# Learned estimates of DFT results for materials that may not exist

- Nb2C(01−12) covered by Co(0001): ML-r2SCAN+rVV10 (remark: this method failed a lab check) interfacial work of separation 3.69 J m⁻²
- C26H22Ga3N8O10 (space group P-1): ML-DFT-HSE06 estimated Eg 3.79 eV
- Y2Ag2SeS3 (space group Cm): ML-DFT-HSE06 formation energy from the elements -1.52 eV per atom
- BaMgTe2 (space group Pnma): ML-DFT-r2SCAN (remark: without LO-TO splitting) highest-frequency Γ mode without LO–TO splitting 276 cm⁻¹
- BaNiScTe3 (space group C2/m): ML-DFT-HSE06 estimated Eg 0.59 eV
- Ca2In5B5As4 (space group R-3m): ML-DFT-r2SCAN formation energy from the elements -0.41 eV per atom
- Ir(110) [Fm-3m]/RbAgO(100) [I4/mmm]: ML-r2SCAN+rVV10 with HSE06 band edges (remark: this method failed a lab check) electron barrier height 1.06 eV
- K7BeY2B15O30 (space group R32): ML-DFT-r2SCAN estimated Eg 5.15 eV
- Y3InN (space group Pm-3m), neutral N vacancy defect, in the nitrogen-rich limit: ML-DFT-r2SCAN formation enthalpy 4.78 eV
- YB12/BeTe(001): ML-DFT-r2SCAN interface energy per unit area 1.50 J m⁻²
- Rh2Ti3Se7S (space group Cm): ML-GW (G0W0 from r2SCAN) estimated Eg 0.49 eV
- VIr3/AlGaSb2(110): ML-DFT-r2SCAN interface energy per unit area 0.76 J m⁻²
- LaSbO3 (space group Pnma), N on O's site: an ML model of the study of a defect (r2SCAN, against HSE06's band edges, with one trapped carrier's self-interaction removed) (remark: further charges may be stable) mid-gap defect formation energy in the most favourable chemical-potential limit 2.18 eV
- a-B0.66H0.17Si0.13N0.04 (2.358 g/cm3): ML-r2SCAN+rVV10 (remark: a learned potential made the glass) ΔE_form 0.14 eV per atom
- Ga2Te5 (space group Cc): ML-r2SCAN+rVV10 estimated Eg 1.00 eV
- MoAl5/Si(001), with In segregation: ML-DFT-r2SCAN interface energy per unit area 1.21 J m⁻²